ML-r2SCAN+rVV10 gives NiSi₆N₂H₄Cl₂ (P1) an E(VB) − E(VB−1) in the spin channel of the valence-band maximum of 0.260 eV. ML-r2SCAN+U predicts that RuFeBe₄O₈ (Cmmm) has an E(VB) − E(VB−1) in the spin channel of the valence-band maximum of 0.084 eV. ML-r2SCAN+U+rVV10 predicts that Cs3MnCl6 (P-1) has an E(VB) − E(VB−1) in the spin channel of the valence-band maximum of 0.129 eV. ML-r2SCAN+U predicts that VMg₃O₄ (I4/mmm) has an E(VB) − E(VB−1) in the spin channel of the valence-band maximum of 0.003 eV. ML-r2SCAN+rVV10 predicts that USc₃K₆Cs₂S₁₄ (R3̄m) has an E(VB) − E(VB−1) in the spin channel of the valence-band maximum of 0.044 eV. ML-r2SCAN+U predicts that Li4CoF7 (P-1) has an E(VB) − E(VB−1) in the spin channel of the valence-band maximum of 0.022 eV. ML-r2SCAN meta-GGA gives CrAuGeSe₃ (C2/c) an E(VB) − E(VB−1) in the spin channel of the valence-band maximum of 0.167 eV. ML-r2SCAN meta-GGA gives Mn₃Ca₂F₁₀ (Cmce) an E(VB) − E(VB−1) in the spin channel of the valence-band maximum of 0.006 eV. ML-r2SCAN meta-GGA predicts that RuBiTeO₆ (P3̄1c) has an E(VB) − E(VB−1) in the spin channel of the valence-band maximum of 0.021 eV. ML-r2SCAN meta-GGA gives CrMg₂La₃S₈ (R3̄m) an E(VB) − E(VB−1) in the spin channel of the valence-band maximum of 0.025 eV. ML-r2SCAN+rVV10 predicts that HgU2O6 (P-31m) has an E(VB) − E(VB−1) in the spin channel of the valence-band maximum of 0.592 eV. ML-r2SCAN meta-GGA gives RbMn(CN)3 (P21/c) an E(VB) − E(VB−1) in the spin channel of the valence-band maximum of 0.008 eV. ML-r2SCAN+U gives CaVAs₂O₈ (C2/m) an E(VB) − E(VB−1) in the spin channel of the valence-band maximum of 0.542 eV. ML-r2SCAN+U predicts that V₂MnKRbO₇ (P4₂/mnm) has an E(VB) − E(VB−1) in the spin channel of the valence-band maximum of 0.000 eV. ML-r2SCAN+rVV10 gives URb₂S₃ (C2/m) an E(VB) − E(VB−1) in the spin channel of the valence-band maximum of 0.035 eV. ML-r2SCAN+U predicts that RhGaCrScF₁₀ (C2) has an E(VB) − E(VB−1) in the spin channel of the valence-band maximum of 0.072 eV. ML-r2SCAN meta-GGA gives Co3TaS4 (R3m) an E(VB) − E(VB−1) in the spin channel of the valence-band maximum of 0.031 eV. ML-r2SCAN meta-GGA predicts that CuTlF₅ (Immm) has an E(VB) − E(VB−1) in the spin channel of the valence-band maximum of 0.780 eV. ML-r2SCAN+U predicts that BeVF4 (C2/c) has an E(VB) − E(VB−1) in the spin channel of the valence-band maximum of 0.004 eV. ML-r2SCAN+U+rVV10 predicts that OsV₃Mn₃BaO₁₆ (C2/m) has an E(VB) − E(VB−1) in the spin channel of the valence-band maximum of 0.264 eV. ML-r2SCAN meta-GGA predicts that RbFrIrF6 (P312) has an E(VB) − E(VB−1) in the spin channel of the valence-band maximum of 0.005 eV. ML-r2SCAN+U predicts that PuCaO₂I (P2₁/m) has an E(VB) − E(VB−1) in the spin channel of the valence-band maximum of 0.004 eV. ML-r2SCAN+U+rVV10 predicts that Fe₂TeCl₈ (C2/m) has an E(VB) − E(VB−1) in the spin channel of the valence-band maximum of 0.333 eV. ML-r2SCAN+rVV10 gives K2Mn15NiHg3Cl40 (P-1) an E(VB) − E(VB−1) in the spin channel of the valence-band maximum of 0.025 eV. ML-r2SCAN+U predicts that FeHg₂SbO₆ (C2/m) has an E(VB) − E(VB−1) in the spin channel of the valence-band maximum of 0.063 eV. ML-r2SCAN+U predicts that BaFe₂V₂O₈ (P3₁21) has an E(VB) − E(VB−1) in the spin channel of the valence-band maximum of 0.014 eV. ML-r2SCAN+U gives MnMgAgF6 (R-3m) an E(VB) − E(VB−1) in the spin channel of the valence-band maximum of 0.011 eV. ML-r2SCAN+U gives PtNiRa₂O₆ (P3̄m1) an E(VB) − E(VB−1) in the spin channel of the valence-band maximum of 0.004 eV. ML-r2SCAN meta-GGA gives NiSi₆₄ (R3̄m) an E(VB) − E(VB−1) in the spin channel of the valence-band maximum of 0.010 eV. ML-r2SCAN+U gives PdV₄Ta₂O₁₄ (P1̄) an E(VB) − E(VB−1) in the spin channel of the valence-band maximum of 0.121 eV. ML-r2SCAN+rVV10 gives NpUK₂S₆ (P2₁/c) an E(VB) − E(VB−1) in the spin channel of the valence-band maximum of 0.002 eV. ML-r2SCAN meta-GGA predicts that Fr3ZnCuF13 (Cmmm) has an E(VB) − E(VB−1) in the spin channel of the valence-band maximum of 0.080 eV.